orthorhombic Ca₂GeSe₂S₂ (Ama2) by ML-HSE06 => estimated band-gap energy 2.98 eV
orthorhombic BaLu₂NiO₅ (Immm) by ML-HSE06 => estimated band-gap energy 3.64 eV